Predictions of a model fitted to DFT (not simulated directly).

ML-r²SCAN run on Mg8NbNiIr5Pt5 [P4/mmm] finished: interband ε2 (0.75 eV) = 49.1
ML-r2SCAN and PBEsol+U run on Cu4MnSi2Se7 [C2] finished: largest harvesting figure = 0.07 GPa
ML-r²SCAN run on Na4Zn4In3Ir2Pt3 [R-3m] finished: resistivity times mean free path = 18.8 ×10⁻¹⁶ Ω m²
ML-r²SCAN run on Ge4CoSn8 [Immm] finished: unscreened plasma energy of free electrons = 3.84 eV